K2BaPt3C6P6 [P-31m] is described by an ML-estimated electron affinity EA of 3.55 electron volts.